Compound  Symmetry  Functional  Result
Be2Cu3B3Te8  #7  ML-HSE  ε_inf 9
La2P2O7F2  #26  ML-r²SCAN  ε_inf 2.9
Mn5MgCaRaO13  #194  ML-r2SCAN+U and HSE06  ε_inf 5.1
Lu3(SeO3)4F  P63  ML-r²SCAN  high-frequency dielectric constant ε_∞ (r2SCAN) 3.3